{"formula": "niobium pentoxide", "sg": "Cmce", "case": "at T = 300 K", "xc": "ML-r²SCAN", "C_V per unit volume [MJ/(m³ K)]": 2.2}
{"formula": "AlVO4B", "sg": "Pnma", "case": "at T = 300 K", "xc": "ML-r²SCAN", "C_V per unit volume [MJ/(m³ K)]": 2.8}
{"formula": "scandium(III) sulfide", "sg": "Fddd", "case": "at T = 300 K", "xc": "ML-r2SCAN+rVV10", "C_V per unit volume [MJ/(m³ K)]": 1.8}
{"formula": "Ti3PtSr4O12", "sg": "P4/m", "case": "at T = 300 K", "xc": "ML-r²SCAN", "C_V per unit volume [MJ/(m³ K)]": 2.8}
{"formula": "TmLaO2Te", "sg": "I4mm", "case": "at T = 300 K", "xc": "ML-r²SCAN", "C_V per unit volume [MJ/(m³ K)]": 1.8}
{"formula": "KClI4O12", "sg": "P1", "case": "at T = 300 K", "xc": "ML-r²SCAN", "C_V per unit volume [MJ/(m³ K)]": 1.9}
{"formula": "SbFeSe", "sg": "Pbca", "case": "at 300 K", "xc": "ML-r²SCAN", "C_V per unit volume [MJ/(m³ K)]": 2.1}
{"formula": "ordered Hg0.125Cd0.875Te", "sg": "F-43m", "case": "at T = 300 K", "xc": "ML-r2SCAN+rVV10", "C_V per unit volume [MJ/(m³ K)]": 1.2}
{"formula": "PtSi2B2O8", "sg": "P-1", "case": "at T = 300 K", "xc": "ML-r²SCAN", "C_V per unit volume [MJ/(m³ K)]": 2.1}
{"formula": "Zn9Be3Ca2S14", "sg": "P-1", "case": "at T = 300 K", "xc": "ML-r²SCAN", "C_V per unit volume [MJ/(m³ K)]": 1.9}
{"formula": "KBeCl2F", "sg": "Pnma", "case": "at 300 K", "xc": "ML-r²SCAN", "C_V per unit volume [MJ/(m³ K)]": 1.6}
{"formula": "SrGeOS2", "sg": "P212121", "case": "at T = 300 K", "xc": "ML-r²SCAN", "C_V per unit volume [MJ/(m³ K)]": 1.6}
{"formula": "Sr4Al14SeS38", "sg": "Cm", "case": "at 300 K", "xc": "ML-r2SCAN+rVV10", "C_V per unit volume [MJ/(m³ K)]": 1.6}
{"formula": "W3ZrSe8", "sg": "P-6m2", "case": "at 300 K", "xc": "ML-r2SCAN+rVV10", "C_V per unit volume [MJ/(m³ K)]": 1.8}
{"formula": "Zn4Bi4Sb4Se3S", "sg": "P63", "case": "at 300 K", "xc": "ML-r2SCAN+rVV10", "C_V per unit volume [MJ/(m³ K)]": 1.4}
{"formula": "HgAg2SiO2S2", "sg": "C2", "case": "at T = 300 K", "xc": "ML-r²SCAN", "C_V per unit volume [MJ/(m³ K)]": 1.9}
{"formula": "BiCo2Na3O6", "sg": "C2/m", "case": "at T = 300 K", "xc": "ML-r2SCAN+U", "C_V per unit volume [MJ/(m³ K)]": 3.0}
{"formula": "Be3B2Pd3O9", "sg": "R3m", "case": "at T = 300 K", "xc": "ML-r²SCAN", "C_V per unit volume [MJ/(m³ K)]": 2.6}
{"formula": "PtZnLi2S4", "sg": "Pmna", "case": "at T = 300 K", "xc": "ML-r²SCAN", "C_V per unit volume [MJ/(m³ K)]": 2.0}
{"formula": "Gd2TeO6", "sg": "P321", "case": "at T = 300 K", "xc": "ML-r²SCAN", "C_V per unit volume [MJ/(m³ K)]": 2.3}
{"formula": "Ga2Sr3O6", "sg": "Pmma", "case": "at T = 300 K", "xc": "ML-r²SCAN", "C_V per unit volume [MJ/(m³ K)]": 2.4}
{"formula": "Ag8Ce3Ca6Te16", "sg": "P-4m2", "case": "at T = 300 K", "xc": "ML-r2SCAN+rVV10", "C_V per unit volume [MJ/(m³ K)]": 1.3}
{"formula": "Pb2Tl2Te3", "sg": "C2/m", "case": "at T = 300 K", "xc": "ML-r2SCAN+rVV10", "C_V per unit volume [MJ/(m³ K)]": 1.2}
{"formula": "TeOF", "sg": "P-1", "case": "at 300 K", "xc": "ML-r2SCAN+rVV10", "C_V per unit volume [MJ/(m³ K)]": 2.2}